In place of calculations or measurements, all entries below give a machine-learned model's estimate of what the named method would yield. Some random noise has been added.

Property: pairing energy for neutral defects (isolated defects minus complex); system: the Zr-As pair (ZrSi–AsSi) in Si; ML-predicted HSE06 hybrid DFT value: about 1.0 eV.
Question: For La on Ge's site next to interstitial Au in diamond-cubic Ge (Fd-3m), what is the E_bind (neutral pair from neutral constituents, isolated defects minus complex) in ML-predicted HSE06 hybrid DFT? Answer: 2.3 eV.
Here the pairing energy (energy released on pairing) for neutral defects for Pd_{Ge}–H_{i} in zinc-blende SiGe (F-43m, cubic, ordered alloy) is given by ML-predicted HSE06 hybrid DFT as 1.60 eV.
For the interface segregation energy of one C atom in place of a host Si atom at the interface of Si (110) with an overlayer of WNi4 (remark: an idealized interface), ML-predicted r2SCAN meta-GGA yields about -1.5 eV.
The pair binding strength (energy by which the neutral pair lies below its separate neutral constituents) for a defect pair in monolayer WS2 with one Sc atom adsorbed on the sheet next to one Bi atom in place of a host W atom, according to ML-predicted HSE06 hybrid DFT, is about 2.6 eV.
Going by ML-predicted HSE06 hybrid DFT, the pairing energy (> 0 is attractive) for neutral pair from neutral constituents for La on Si's site next to interstitial Cu in zinc-blende SiGe (F-43m, an ordered alloy) should be about 2.21 eV.
In the ML-predicted r2SCAN meta-GGA description of Al (001) on Ti-terminated TiB2 (0001) with 1.1e15 atoms/cm² of Cl between them (remark: not checked against measurements), the relaxed work of adhesion is 0.2 J m⁻².
For the defect in diamond cubic Si (Fd-3m) made by adding the Nb_i defect to the vacancy-dopant cluster P4V, ML-predicted HSE06 hybrid DFT gives the neutral-interstitial binding energy as 1.80 eV.
